# Neural-network predictions for real and hypothetical materials (not first-principles results)

ML-r2SCAN+rVV10 gives Cs2GeTe2S (Cmc21) (remark: without LO-TO splitting) a highest zone-center phonon of 355 cm-1.
ML-r2SCAN with HSE06 band edges predicts that a vacancy on the O sublattice in Mg3Al2O6 (#58) (optimal growth conditions for forming the defect) (remark: further charges may be stable) has a formation energy with Fermi level in mid gap of 1.04 eV.
ML-r²SCAN predicts that CsPd6S2 (cesium palladium sulfide) (#147) has a bulk modulus of 47.1 GPa.
ML-r2SCAN+rVV10 predicts that non-crystalline Sb35Te30Se35 (at.%) (remark: a learned potential made the glass) has a density of 5.52 g/cm³.
ML-r²SCAN gives Ca7C3N6F8 (#166) a formation energy of -2.61 eV/atom.
an ML model of a dielectric-dependent hybrid + spin-orbit coupling gives NaSbO3/K0.5Na0.5SbO3 on Na0.5Ag0.5NbO3(001) (remark: this method failed a lab check) a hole barrier from the first layer into the second of -0.15 eV.
ML-r2SCAN+rVV10 gives a (001) slab of Sr12Lu23BiO48 (strontium lutetium bismuth oxide) (#8) an ionization potential of 3.74 eV.
ML-r²SCAN predicts that a (10-10) slab of La2PdAuGe2 (lanthanum palladium gold germanide) (#187) has a work function of 3.47 eV.
ML-r²SCAN gives largely disordered TaY on amorphous HfO2 with 2 O/nm² between them (remark: a learned potential made the glass; this method failed a lab check) an effective work function of 3.42 eV.
ML-r2SCAN+rVV10 predicts that Mo6Cu3LaAs2S6 (#148) (remark: without LO-TO splitting) has a highest zone-center phonon of 414 cm-1.
ML-r2SCAN+U gives MgYMo2O6 (magnesium yttrium molybdenum oxide) (#7) a hole mass of 7.0 m_e.
ML-r2SCAN+rVV10 with HSE06 band edges predicts that GaAs (100) (F-43m) with a Lu2O3 (110) (Ia-3) overlayer, fit 2 has a valence offset (film less substrate) of -3.22 eV.
ML-r2SCAN with HSE06 band edges predicts that Ni3Ge/AlP (001) (remark: this method failed a lab check) has an electron barrier of 0.72 eV.
ML-r²SCAN predicts that the (0001) surface of Zr2Os3Pt (P63/mmc) has a work function of 3.57 eV.
ML-r²SCAN gives LaInAl3 (I4/m) an estimated band gap of 0.00 eV.
ML-r²SCAN gives Ba2MgInSbF12 (P21/c) an electron effective mass of 2.08 m_e.
ML-r2SCAN+rVV10 gives a film of AlGa3N4 (010) (Cm) [wurtzite (11-20)] on CdS (10-10) (P63mc) (remark: this method failed a lab check) a work of separation of 0.86 J/m².
ML-HSE06 + spin-orbit coupling predicts that In0.125Ga0.875As/In0.75Ga0.25As0.1875P0.8125 on InP(001) (remark: this method failed a lab check) has an electron barrier from the first layer into the second of 0.16 eV.
ML-r2SCAN+rVV10 gives a (100) slab of Ga7BiN8 (gallium bismuth nitride) (#8) an ionization potential of 4.90 eV.
an ML model of a dielectric-dependent hybrid + spin-orbit coupling gives Sr0.5Pb0.5Zr0.5Hf0.5O3/Ba0.5Pb0.5HfO3 on Sr0.5Pb0.5Zr0.5Hf0.5O3(001) (remark: this method failed a lab check) a hole barrier from the first layer into the second of 0.31 eV.
ML-r2SCAN+rVV10 gives Ag(001) on MgF2(101) (rutile structure) (remark: this method failed a lab check) a work of separation of 0.46 J/m².
ML-r²SCAN predicts that Sm7CuAg3Ge7Ir7 (Imm2) has a resistivity at 300 K of 95 μΩ cm.
ML-r2SCAN+rVV10 with HSE06 band edges predicts that the Se self-interstitial in HgCd2Se3 (mercury cadmium selenide) (#9) (optimal growth conditions for forming the defect) (remark: further charges may be stable) has a formation energy with Fermi level in mid gap of 1.49 eV.
ML-r2SCAN+rVV10 predicts that NaH3S (#26) has a hole mass of 2.03 m_e.